Ti4Co4Cu [Pmma] / ML-DFT (PBEsol) / bulk elastic modulus 183 GPa
Na2Mn2CuAg4F15 [P-1, triclinic] / ML-r2SCAN meta-GGA / bulk elastic modulus 57 GPa
CaIrGe [P2_13, cubic] / ML-r²SCAN+rVV10 / bulk elastic modulus 93 GPa
Na5P3O10·6H2O [P-1, triclinic] / ML-r²SCAN+rVV10 / bulk elastic modulus 39 GPa
Rh4AuAl5 [P4/mmm] / ML-r2SCAN meta-GGA / bulk elastic modulus 196 GPa
CaScBO4 [P2_1/m, monoclinic] / ML-r2SCAN meta-GGA / bulk elastic modulus 146 GPa
Mg(SH)I [P63mc] / ML-r2SCAN meta-GGA / bulk elastic modulus 20 GPa
Cu2AgBCl5F3 [P-1, triclinic] / ML-r2SCAN meta-GGA / bulk elastic modulus 17 GPa
Nb5Ga8Mo4RhW2 [P4/mmm] / ML-r2SCAN meta-GGA / bulk elastic modulus 196 GPa
La2Pb5Ca3 [P4/mmm, tetragonal] / ML-r2SCAN meta-GGA / bulk elastic modulus 44 GPa
Ba6As2Te3 [R-3c, rhombohedral] / ML-r²SCAN+rVV10 / bulk elastic modulus 30 GPa
Ba2Ge3Sb2O2 [I4/mmm] / ML-r2SCAN meta-GGA / bulk elastic modulus 51 GPa